We used a machine-learned model to estimate what the named method would give for every value below; these are not calculations or measurements. Some random noise has been added.

The ML-estimated r2SCAN+rVV10 functional places the relaxed work of separation for Sn(100) on TiSi2(010) (C54 structure) with F impurities at 8.2e14 cm⁻² between them (remark: this method has passed no lab check, and failed one on pairs that react) at 0.4 J/m2.
With ML-estimated HSE06, the neutral-state binding energy for the nearest-neighbour configuration of Li substituting for Zr and Ag at an interstitial site in HfZrO4 is 6.5 eV.
Going by ML-estimated HSE06, the binding energy (separated minus paired, all defects neutral) for a pair of adjacent defects in Si comprising a single B interstitial and Sc at an interstitial site should be about 2.4 eV.
Estimated pair stabilization energy (energy saved by combining two neutral defects into a neutral complex) for a vacancy left by a missing Al atom with W occupying one Al site as its nearest neighbour in θ-Al2O3 (ML-estimated HSE06): about 4.88 eV.
With the ML-estimated r2SCAN functional, the dopant segregation energy (positive if the dopant prefers the semiconductor interior to every interface site) for the WB2/Si(111) heterointerface hosting interstitial Cl (remark: an idealized interface) works out to about -2.8 eV.
